Machine-learning estimates, not calculations

When the Cd(0001)–HfSiO₄(100) interface is calculated with ML-estimated r²SCAN+rVV10 (remark: this method failed a lab check: a work of adhesion's change between two substrates), the ideal work of separation is 0.49 J m⁻².
We ran ML-estimated r²SCAN+rVV10 on Sr(111) on Ta-ended TaB2(0001) (aluminium diboride structure) (remark: this method has passed no lab check, and failed one on pairs that react) and found that its ideal work of separation is 1.99 J m⁻².
When a film of Ag(111) on BaSiN₂(010) is calculated with ML-estimated r²SCAN+rVV10 (remark: this method failed a lab check: work of separation), the ideal work of separation is 0.61 J m⁻².
We ran ML-estimated r²SCAN+rVV10 on a film of ZrN(100) on cubic GaN(110) (remark: this method failed a lab check: work of separation) and found that its ideal work of separation is 1.63 J m⁻².
We ran ML-estimated r²SCAN+rVV10 on a film of tetragonal HfO₂(001) on RbDyO₂(0001) and found that its ideal work of separation is 0.27 J m⁻².
We ran ML-estimated r²SCAN+rVV10 on Pm-3m ScRh3(111) on P-6m2 LiPd(0001) and found that its ideal work of separation is 3.41 J m⁻².
We ran ML-estimated r²SCAN+rVV10 on a film of Pd₂₀Te₇(112̄0) on MnGa(001) and found that its ideal work of separation is 3.41 J m⁻².
When a film of Pd₇Se₂(101̄) on AlGaN₂(100) [wurtzite (11-20)] is calculated with ML-estimated r²SCAN+rVV10 (remark: this method failed a lab check: work of separation), the ideal work of separation is 1.99 J m⁻².